cubic YZn (100) deposited on tetragonal HgCdTe2 (100) [zincblende (110)] was studied in ML-r2SCAN+rVV10 with HSE06 band edges (remark: this method failed a lab check), where its electron injection barrier equals -0.5 eV. tetragonal titanium aluminide (001) deposited on γ-Sr2GeSe4 (100) was studied in ML-r2SCAN+rVV10 with HSE06 band edges (remark: this method failed a lab check), where its electron injection barrier equals 0.4 eV. Within ML-r2SCAN+rVV10 with HSE06 band edges, hexagonal tungsten mononitride (0001) deposited on orthorhombic yttrium fluoride (010) (remark: this method failed a lab check) is found to have an electron injection barrier of 3.6 eV. Within ML-r2SCAN+rVV10 with HSE06 band edges, cubic PtAl (100) deposited on half-Heusler yttrium platinum antimonide (110) (remark: this method failed a lab check) is found to have an electron injection barrier of 0.7 eV. Within ML-r2SCAN+rVV10 with HSE06 band edges, P63/mcm Sc5Si3(10-10) on P4/nmm PbClF(001) (remark: this method failed a lab check) is found to have an electron injection barrier of 0.7 eV. Within ML-r2SCAN+rVV10 with HSE06 band edges, hexagonal tungsten carbide (10-10) deposited on monoclinic arsenic telluride (100) (remark: this method failed a lab check) is found to have an electron injection barrier of 0.4 eV. Within ML-r2SCAN+rVV10 with HSE06 band edges, α2-Ti3Al (0001) deposited on tetragonal barium tritelluride (100) (remark: this method failed a lab check) is found to have an electron injection barrier of 0.9 eV. Within ML-r2SCAN+rVV10 with HSE06 band edges, fcc palladium (110) deposited on rhombohedral indium monoselenide (0001) (remark: this method failed a lab check) is found to have an electron injection barrier of 0.2 eV. Within ML-r2SCAN+rVV10 with HSE06 band edges, cubic iridium (111) deposited on trigonal GST (0001) (remark: this method failed a lab check) is found to have an electron injection barrier of 0.1 eV. Within ML-r2SCAN+rVV10 with HSE06 band edges, titanium disilicide (021) [Cmcm] deposited on orthorhombic sodium peroxide (011) (remark: this method failed a lab check) is found to have an electron injection barrier of 2.8 eV. hexagonal Ta2AlC (0001) deposited on scheelite-type hafnium germanate (001) was studied in ML-r2SCAN+rVV10 with HSE06 band edges (remark: this method failed a lab check), where its electron injection barrier equals 1.6 eV. Within ML-r2SCAN+rVV10 with HSE06 band edges, P21/m TaSe3(001) on Ia-3 Sc2O3(110) (remark: this method failed a lab check) is found to have an electron injection barrier of 3.7 eV. Within ML-r2SCAN+rVV10 with HSE06 band edges, cubic lanthanum antimonide (100) deposited on tetragonal magnesium hydride (100) (remark: this method failed a lab check) is found to have an electron injection barrier of 1.6 eV. Within ML-r2SCAN+rVV10 with HSE06 band edges, cubic LaRh2 (100) deposited on hexagonal SrCuAs (10-10) (remark: this method failed a lab check) is found to have an electron injection barrier of 0.7 eV. tetragonal Nb5Se4 (100) deposited on rhombohedral antimony telluride (0001) was studied in ML-r2SCAN+rVV10 with HSE06 band edges (remark: this method failed a lab check), where its electron injection barrier equals -0.3 eV. orthorhombic nickel germanide (001) deposited on orthorhombic InGaN2 (010) [wurtzite (10-10)] was studied in ML-r2SCAN+rVV10 with HSE06 band edges (remark: this method failed a lab check), where its electron injection barrier equals 0.0 eV. Within ML-r2SCAN+rVV10 with HSE06 band edges, orthorhombic dinickel germanide (100) deposited on rhombohedral lanthanum aluminate (11-20) (remark: this method failed a lab check) is found to have an electron injection barrier of 1.7 eV. marcasite-type copper diselenide (010) deposited on orthorhombic OsAs2 (001) was studied in ML-r2SCAN+rVV10 with HSE06 band edges (remark: this method failed a lab check), where its electron injection barrier equals 0.8 eV. Within ML-r2SCAN+rVV10 with HSE06 band edges, tetragonal PdHg (101) deposited on monoclinic ScAl3N4 (010) [wurtzite (11-20)] (remark: this method failed a lab check) is found to have an electron injection barrier of 2.8 eV. tetragonal Nb4O5 (100) deposited on monoclinic lutetium niobate (010) was studied in ML-r2SCAN+rVV10 with HSE06 band edges (remark: this method failed a lab check), where its electron injection barrier equals 0.9 eV. face-centered cubic silver (111) deposited on trigonal calcium metaantimonate (11-20) was studied in ML-r2SCAN+rVV10 with HSE06 band edges (remark: this method failed a lab check), where its electron injection barrier equals 1.6 eV. I4/m Zr5Te4(100) on P42/mnm TiO2(100) was studied in ML-r2SCAN+rVV10 with HSE06 band edges (remark: this method failed a lab check), where its electron injection barrier equals 0.4 eV. fcc gold (111) deposited on hexagonal CaAgP (10-10) was studied in ML-r2SCAN+rVV10 with HSE06 band edges (remark: this method failed a lab check), where its electron injection barrier equals 0.2 eV. cubic titanium nitride (100) deposited on cubic barium telluride (100) was studied in ML-r2SCAN+rVV10 with HSE06 band edges (remark: this method failed a lab check), where its electron injection barrier equals 0.3 eV. Within ML-r2SCAN+rVV10 with HSE06 band edges, orthorhombic V2B3 (010) deposited on cubic gallium antimonide (100) (remark: this method failed a lab check) is found to have an electron injection barrier of 0.5 eV. Within ML-r2SCAN+rVV10 with HSE06 band edges, cubic scandium trialuminide (110) deposited on M-LiTa3O8 (110) (remark: this method failed a lab check) is found to have an electron injection barrier of 0.3 eV. Within ML-r2SCAN+rVV10 with HSE06 band edges, hexagonal Ta3AlC2 (0001) deposited on trigonal lanthanum oxysulfide (01-11) (remark: this method failed a lab check) is found to have an electron injection barrier of 0.7 eV. α-Al (110) deposited on monoclinic PbTi3O7 (001), lattice match 2 was studied in ML-r2SCAN+rVV10 with HSE06 band edges (remark: this method failed a lab check), where its electron injection barrier equals 0.6 eV. hexagonal tantalum diboride (0001) deposited on orthorhombic antimony trisulfide (100) was studied in ML-r2SCAN+rVV10 with HSE06 band edges (remark: this method failed a lab check), where its electron injection barrier equals 1.0 eV. hexagonal tantalum diboride (10-11) deposited on tetragonal lanthanum copper oxyselenide (102) was studied in ML-r2SCAN+rVV10 with HSE06 band edges (remark: this method failed a lab check), where its electron injection barrier equals 1.7 eV. Within ML-r2SCAN+rVV10 with HSE06 band edges, P63/mmc Ru2B3(10-10) on P63/mmc BN(0001) (remark: this method failed a lab check) is found to have an electron injection barrier of 3.2 eV. Within ML-r2SCAN+rVV10 with HSE06 band edges, hexagonal Nb4AlC3 (0001) deposited on orthorhombic distrontium germanide (001) (remark: this method failed a lab check) is found to have an electron injection barrier of 0.3 eV.